Rough figures, taken from calculations and perturbed at random.

With exchange and correlation described by approximate r²SCAN, the dopant energy on the Ga sublattice deep inside GaSb, relative to the primary interface site for substitutional Mn on the Ga site at the InAs/GaSb(001) interface (1.33 × 10¹⁴ atoms per square centimeter) is 0.05 eV.
The predicted energy to transfer the dopant from the AlAs interior to the interface for interstitial H at the AlAs/GaAs(001) interface (1.56 × 10¹⁴ atoms per square centimeter) (remark: a nearly equal site gives another shift), using approximate HSE, is about 0.07 eV.
When a MAX-phase Ti2AlN(0001)/rhombohedral B6As(01-12) stack (remark: this method failed a lab check: work of separation) is treated with approximate r2SCAN+rVV10, the interface separation energy is about 4.8 J/m2.
With exchange and correlation described by approximate r2SCAN+rVV10 with HSE06 band edges, the conduction band offset of InGaSb2 with respect to BaTiO3 for P-4m2 InGaSb2(001) [zincblende (100)] on P4mm BaTiO3(100) is 0.7 eV.
Entry for the Si–Cu complex (SiGa–CuGa) in GaAs: approximate HSE trap depth E_c − E_t (0/-1) = about 1.10 eV.
The approximate PBE0 prediction for the trap level E_t − E_v (+8/+6) of C on O's site next to C on O's site in α-Al2O3 (R-3c) (remark: C_O–C_O(+8) may not be converged; C_O–C_O(+6) may not be converged; the host may rearrange around C_O–C_O(+8); a level of C_O–C_O may be missing) is 0.7 eV.
Density functional theory with approximate r2SCAN+rVV10 with HSE06 band edges puts the valence band offset of PtP2 with respect to SrZrO3 for cubic PtP2(100)/orthorhombic SrZrO3(010) at about 3.1 eV.
The short answer is that the approximate r²SCAN segregation energy relative to bulk silicon for B_Ge or B_Si at the Ge/Si(110) interface (1.59 × 10¹⁴ atoms per square centimeter) is -0.41 eV.
In this work, the diffusivity activation energy E_A for migration of the Sn(Nb)–V(Nb) pair in Nb at the approximate r²SCAN level is about 3.01 eV.
For the solute segregation energy at the strongest trapping site of a solid solution of titanium in tantalum at a temperature of 900 K, approximate r²SCAN yields -0.64 eV.
For the barrier to long-range migration in three dimensions for B(i) migration in SiGe (F-43m, ordered zinc-blende, 1+ charge state), the approximate HSE value is 1.73 eV.
At the approximate r2SCAN with HSE06 band edges level, the electron Schottky barrier for the ErSi/Si(111) interface, with segregated Be (remark: this method failed its lab check; 4f levels left out) is about 0.41 eV.
Estimated interface separation energy for an orthorhombic KAs(001)/tetragonal ScVO4(100) stack (approximate r2SCAN+rVV10): about 0.99 J/m2.
Approximate HSE binding energy E_b (positive if bound) for neutral pair from neutral constituents for the Na–S complex (Na(i)–S(O)) in quartz (SiO2) (P3_221): about 0.7 eV.
For the F–S complex (F(i)–S(O)) in monoclinic HfO2 (P2_1/c) (remark: S_O–F_i(+5) can rearrange into a lower defect; the host may rearrange around S_O–F_i(+5); S_O–F_i(+5) may not be converged; S_O–F_i(+3) can rearrange into a lower defect; S_O–F_i can rearrange into a lower defect; the host may rearrange around S_O–F_i(+3)), the trap level E_t − E_v (+5/+3) expected from approximate r²SCAN is about 0.5 eV.
Based on approximate r2SCAN+rVV10 with HSE06 band edges, the valence band offset of Sc2Te3 with respect to K2S for orthorhombic Sc2Te3(001)/antifluorite K2S(110) is estimated at about 1.55 eV.
